Estimates, from a fitted model

# ML-estimated elastic constant C33 [GPa]; ML-estimated room-temperature thermal conductivity [W m⁻¹ K⁻¹]; ML-estimated Debye θ [K]; ML-estimated highest phonon frequency [cm⁻¹]; ML-estimated melting temperature [K]
NaLuF4 is 139 4.0 344 446 1223
PAuB is 344 14 341 829 1287
Cr2Ag3NaO8 is 92 0.9 258 886 887
GdCo2B2C is 305 22 488 1043 1951
CdAl is 96 120 240 208 658
CoCa2ClO3 is 120 3.5 387 664 1559
Mg0.97Mn0.03O2H2 is 48.9 14 572 3985 1000
Gd3InS6 is 128 1.2 274 347 1634